crystal	space group	theory	formation energy from the elements [eV atom⁻¹]
CaLaNi10	P6/mmm	ML-r2SCAN meta-GGA	-0.2